These calculated values have been blurred a little, so none is exact

| crystal | symmetry | system | functional | remark | result |
|---|---|---|---|---|---|
| sapphire (Al2O3) | - | 1NN complex of Ca on the Al sublattice with Cl substituting for O | approximate HSE06 | Ca_Al–Cl_O(-2) has rearranged away from the named sites; the host may rearrange around Ca_Al–Cl_O(-2); at or just beyond a band edge in HSE06 | energy of the 0/-2 transition above the valence band top 7.81 eV |
| GaSb | - | Au atom at an interstitial site, q = +1, zinc-blende | approximate HSE06 | - | energy barrier for diffusion (excluding formation) (in all three dimensions) 0.06 eV |
| Y2O3 | Ia-3 | interstitial Na [+1], bixbyite | approximate r2SCAN | - | kinetic barrier to long-range diffusion (in all three dimensions) 0.59 eV |
| silicon | - | In_Si-Fe_i complex | approximate HSE06 | - | binding energy, neutral complex from neutral partners 1.25 eV |
| α-quartz SiO2 | - | B-on-Si substitution paired with F at an interstitial site at nearest-neighbour distance | approximate HSE06 | B_Si–F_i(0) can rearrange into a lower defect; B_Si–F_i can rearrange into a lower defect | transition level above valence band (0/-1) 4.02 eV |
| germanium | - | F_i interstitial next to an O_i interstitial | approximate HSE06 | - | pair binding energy for a Fermi level at the valence band's top 0.69 eV |
| bixbyite In2O3 | Ia-3 | Si at a site normally held by In adjacent to the W-on-In substitution | approximate HSE06 | - | energy released by the reaction Si_In(+1) + W_In(+3) → Si_In–W_In(+4) 0.11 eV |
| β-Si3N4 | - | Hf_Si-V_Si pair | approximate HSE06 | Hf_Si–v_Si(0) can rearrange into a lower defect; the host may rearrange around Hf_Si–v_Si(0); Hf_Si–v_Si can rearrange into a lower defect; v_Si can rearrange into a lower defect | Fermi-level-dependent binding energy at the valence band's top 1.95 eV |
| monoclinic HfO2 | - | nearest-neighbour configuration of In on the Hf sublattice and Ca on the Hf sublattice | approximate HSE06 | the host may rearrange around Ca_Hf–In_Hf(-1); the host may rearrange around Ca_Hf(0) | binding energy of the complex formed via Ca_Hf(0) + In_Hf(-1) → Ca_Hf–In_Hf(-1) 0.37 eV |
| h-BN | - | H at an interstitial site adjacent to the N-on-B substitution | approximate HSE06 | the host may rearrange around N_B–H_i(-1) | 0/-1 charge-state transition energy above the VBM 3.71 eV |
| hafnon, HfSiO4 | - | La_Hf-Y_Hf complex | approximate HSE06 | - | transition level above valence band (0/-1) 0.45 eV |
| zinc-blende GaAs | F-43m | complex of a Se atom occupying an As site and the As vacancy | approximate HSE06 | the host may rearrange around Se_As–v_As(0); Se_As–v_As can rearrange into a lower defect; v_As can rearrange into a lower defect | binding energy in the neutral charge state 1.26 eV |